Values estimated by a neural network for known or invented materials:

## Y2Mg6SnS11 (P-1)
ML-DFT-r2SCAN results
vibrational free energy at 298 K: -2 meV per atom